Learned estimates of DFT results for real and hypothetical materials.

ML-r2SCAN+rVV10 with HSE06 band edges predicts that zinc tungstate (010) grown on Ba2ZnBi2(011) has a conduction-band offset (film minus the substrate) of 0.10 eV.
ML-r2SCAN+rVV10 with HSE06 band edges gives strontium fluoride (110) grown on monoclinic bismuth vanadate (010) a conduction-band offset (film minus the substrate) of 3.58 eV.
ML-r2SCAN+rVV10 with HSE06 band edges gives trigonal silica(10-10) grown on strontium indate (001), fit 3 a conduction-band offset (film minus the substrate) of 3.10 eV.
ML-r2SCAN+rVV10 with HSE06 band edges predicts that dysprosium chloride (001) grown on indium niobate (010) (remark: 4f levels left out) has a conduction-band offset (film minus the substrate) of -0.35 eV.
ML-r2SCAN+rVV10 with HSE06 band edges gives gallium selenide (0001) (P63/mmc) grown on beryllium selenide (100) a conduction-band offset (film minus the substrate) of -1.90 eV.
ML-r2SCAN+rVV10 with HSE06 band edges predicts that cubic zinc sulfide (100) grown on calcium metaborate (001) has a conduction-band offset (film minus the substrate) of -1.54 eV.
ML-r2SCAN+rVV10 with HSE06 band edges predicts that YNiSb(110) grown on titanium dioxide (100) (P42/mnm) has a conduction-band offset (film minus the substrate) of -0.04 eV.
ML-r2SCAN+rVV10 with HSE06 band edges predicts that calcium cyanamide (01-12) grown on aluminum carbide (0001) has a conduction-band offset (film minus the substrate) of 1.03 eV.
ML-r2SCAN+rVV10 with HSE06 band edges predicts that P-4m2 InGaSb2(001) [zincblende (100)] on Fm-3m MnSe(100) has a conduction-band offset (film minus the substrate) of -1.13 eV.
ML-r2SCAN+rVV10 with HSE06 band edges gives PtGeSe(010) grown on lead zirconate (001) a conduction-band offset (film minus the substrate) of -2.48 eV.
ML-r2SCAN+rVV10 with HSE06 band edges predicts that Ibam SiSe2(010) on Pnma Ca2Sn(100) has a conduction-band offset (film minus the substrate) of -0.26 eV.
ML-r2SCAN+rVV10 with HSE06 band edges gives aluminum antimonide (110) grown on cesium lead chloride (100) a conduction-band offset (film minus the substrate) of 0.92 eV.
ML-r2SCAN+rVV10 with HSE06 band edges predicts that MgAl2Se4(0001) grown on silver zinc tin sulfide (001) has a conduction-band offset (film minus the substrate) of 0.31 eV.
ML-r2SCAN+rVV10 with HSE06 band edges predicts that Fm-3m SrF2(110) on Fm-3m CaTe(100) has a conduction-band offset (film minus the substrate) of 1.05 eV.
ML-r2SCAN+rVV10 with HSE06 band edges gives hafnium disulfide (0001) grown on tin diselenide (0001) a conduction-band offset (film minus the substrate) of 0.21 eV.
ML-r2SCAN+rVV10 with HSE06 band edges predicts that ZrGeTe4(010) grown on Bi2MoO6(120) has a conduction-band offset (film minus the substrate) of 0.06 eV.
ML-r2SCAN+rVV10 with HSE06 band edges predicts that bismuth tantalate (010) grown on germanium(111), fit 2 has a conduction-band offset (film minus the substrate) of 0.76 eV.
ML-r2SCAN+rVV10 with HSE06 band edges predicts that strontium bismuth tantalate (110) grown on cesium oxide (0001), fit 2 has a conduction-band offset (film minus the substrate) of -1.65 eV.
ML-r2SCAN+rVV10 with HSE06 band edges predicts that BaPdS2(110) grown on lanthanum gallate (110) has a conduction-band offset (film minus the substrate) of -1.72 eV.
ML-r2SCAN+rVV10 with HSE06 band edges predicts that ruthenium diselenide (100) grown on molybdenum trioxide (100), fit 2 has a conduction-band offset (film minus the substrate) of 0.04 eV.
ML-r2SCAN+rVV10 with HSE06 band edges predicts that magnesium dititanate (110) grown on tribarium silicate (001) has a conduction-band offset (film minus the substrate) of -2.51 eV.
ML-r2SCAN+rVV10 with HSE06 band edges gives P-4m2 Si3Ge(112) [diamond structure (110)] on F-43m TiPtGe(110) a conduction-band offset (film minus the substrate) of -0.48 eV.
ML-r2SCAN+rVV10 with HSE06 band edges gives CdZnTe2(100) [zincblende (110)] grown on titanium disulfide (0001) a conduction-band offset (film minus the substrate) of 1.25 eV.
ML-r2SCAN+rVV10 with HSE06 band edges predicts that P42/ncm AuBr(001) on Pbam PbZrO3(100) has a conduction-band offset (film minus the substrate) of -1.38 eV.
ML-r2SCAN+rVV10 with HSE06 band edges gives scandium niobate (110) grown on hafnium trisulfide (001) a conduction-band offset (film minus the substrate) of 2.09 eV.
ML-r2SCAN+rVV10 with HSE06 band edges predicts that yttrium orthoaluminate (001) grown on lanthanum tantalate (001) has a conduction-band offset (film minus the substrate) of 2.26 eV.
ML-r2SCAN+rVV10 with HSE06 band edges gives ScAlN2(010) [wurtzite (10-10)] grown on Si3Ge(210) [diamond structure (310)] a conduction-band offset (film minus the substrate) of 1.07 eV.
ML-r2SCAN+rVV10 with HSE06 band edges predicts that rubidium trisulfide (110) grown on Ba5Ta4O15(0001) has a conduction-band offset (film minus the substrate) of 0.01 eV.
ML-r2SCAN+rVV10 with HSE06 band edges gives SrCuAs(0001) grown on barium stannate (100), fit 3 a conduction-band offset (film minus the substrate) of 1.28 eV.
ML-r2SCAN+rVV10 with HSE06 band edges gives Pnma SrZrO3(001) on P21/c La2SiO5(100) a conduction-band offset (film minus the substrate) of -0.87 eV.
ML-r2SCAN+rVV10 with HSE06 band edges predicts that P63/mmc K3Bi(0001) on Pnma SrCaSi(100) has a conduction-band offset (film minus the substrate) of -0.99 eV.
ML-r2SCAN+rVV10 with HSE06 band edges gives Sb2AsS2(20-1) grown on silver thioarsenate (010) a conduction-band offset (film minus the substrate) of 0.26 eV.